We used a machine-learned model to estimate what the named method would give for every value below; these are not calculations or measurements. Some random noise has been added.

Property: neutral-pair binding energy; system: a single P atom replacing Mo immediately neighbouring the Fe_Mo substitutional defect in MoS2 (P63/mmc); surrogate HSE06 value: about 0.67 eV.
For reference, the surrogate HSE06 binding energy (separated minus paired, all defects neutral) for the Te_As substitutional defect in the first coordination shell of the Pt interstitial in InGaAs2 is 0.1 eV.
The surrogate HSE06 functional places the binding energy (neutral pair relative to its separate neutral parts, positive if bound) for the first-neighbour pair formed by N occupying one O site and Co at a site normally held by Hf in HfO2 (P21/c) at 0.92 eV.
According to surrogate HSE06, the pair dissociation energy (energy needed to split the neutral pair into isolated neutral defects) for interstitial Cl with one S atom in an interstitial position as its nearest neighbour in 4H-SiC equals 1.4 eV.
The table lists the surrogate HSE06 binding energy (energy released when two neutral defects form a neutral pair) for the first-neighbour pair formed by the Co_i defect and one Zn atom in place of a host La atom in rhombohedral LaAlO3 as 5.51 eV.
The surrogate HSE06 result for the neutral binding energy (referenced to the two isolated neutral defects, positive if pairing is favoured) of an interstitial Li atom paired with the Ni interstitial at nearest-neighbour distance in 3C-SiC is 0.98 eV.
[surrogate HSE06] The neutral-state binding energy for the Mn-on-Zn substitution directly beside one Cr atom in place of a host Zn atom in wurtzite ZnO is about 0.58 eV.
Question: For a defect pair in SiO2 (P3221) with the Se_O substitutional defect next to the P-on-O substitution, what is the pair binding energy (neutral charge states, negative if unbound) in surrogate HSE06? Answer: 0.4 eV.
For a pair of adjacent defects in β-Si3N4 comprising H substituting for N and Cd occupying one Si site (remark: all defects neutral), surrogate HSE06 gives the pairwise binding energy as 4.03 eV.
The table lists the surrogate HSE06 complex binding energy (sum of the two neutral formation energies minus that of the neutral pair) for Cl at an interstitial site and Se substituting for O on neighbouring sites in SnO2 as 1.02 eV.
The predicted neutral-pair binding energy for a single Pt atom replacing Hf in the first coordination shell of one Te atom in place of a host O atom in Hf0.5Zr0.5O2 in hafnia's polar orthorhombic form, with Hf and Zr in alternate (001) planes, using surrogate HSE06, is 2.0 eV.
In surrogate HSE06, the pair binding energy (neutral charge states, negative if unbound) associated with substitutional H on the S site adjacent to Ag on the Zn sublattice in ZnS (F-43m) is about 1.50 eV.
For a system consisting of the 1NN complex of interstitial Ru with an extra Zr atom between lattice sites in anatase TiO2, the surrogate HSE06 pair binding energy (energy of the isolated neutral defects minus that of the neutral pair) is about 0.8 eV.
Based on surrogate HSE06, the binding energy (drop in energy from two distant neutral defects to one neutral pair) for the 1NN complex of an extra Co atom on the monolayer with an extra Fe atom on the monolayer in monolayer WSe2 is estimated at 1.4 eV.
Note that the surrogate HSE06 binding energy for a complex of a single Re atom replacing B and the Cu_i defect at nearest-neighbour separation in BAs (F-43m) (remark: all defects neutral) is about 0.83 eV.
